According to ML-r2SCAN, Sr2PrNi2GaO7 (space group Ima2) has a Poisson ratio of 0.299.